Estimates from a network trained on simulations for known or invented materials (not calculations).

ML-r2SCAN+rVV10 predicts that Nb6Sn4Pb2Se15 (No. 156) has an E_f of -0.78 eV atom⁻¹. ML-r2SCAN gives La3CuSnS7 (No. 173) an electronic contribution to the dielectric constant of 6.81. ML-r2SCAN gives a-Ti0.38Si0.37Mg0.25Ox (remark: a learned potential made the glass) a per-atom formation energy of -2.98 eV atom⁻¹. ML-r2SCAN predicts that Hg2TeO5 (No. 14) has an estimated band gap of 0.95 eV. ML-HSE06 + SOC predicts that the InP0.9375As0.0625/In0.25Al0.75As0.6875Sb0.3125 heterojunction on a (001) InP substrate (remark: this method failed a lab check) has a ΔEv (InAs0.0625P0.9375 relative to In0.25Al0.75As0.6875Sb0.3125) of -0.42 eV. ML-r2SCAN predicts that a-Y0.54Si0.39Ti0.07Ox (remark: a learned potential made the glass) has a per-atom formation energy of -3.43 eV atom⁻¹. ML-r2SCAN gives an amorphous SiO2–HfO2 dielectric stack incorporating a layer of Na–W–O with cation fractions of 75% Na and 25% W (remark: a learned potential made the glass; this method failed a lab check; the HfO2 is largely crystalline) a gate threshold voltage shift of -1.351 V. ML-r2SCAN predicts that CaAgMgF6 (P42nm) has a modulus of rigidity of 23.9 GPa. ML-r2SCAN predicts that BaMg2V3O7F7 (P-42m) has a conduction-band effective mass of 8.0 m0. ML-r2SCAN+rVV10 gives K2Sc2PuS6 (No. 12) a conduction-band effective mass of 10.0 m0. ML-r2SCAN predicts that BeGaSiN3 (No. 21) has an estimated band gap of 4.33 eV. ML-r2SCAN+rVV10 with HSE06 band edges predicts that a Te-site vacancy (V_Te) in Zn4In2Te2Se5 (No. 127) (optimal growth conditions for forming the defect) (remark: further charges may be stable) has an E_form (EF at midgap) of 1.61 eV.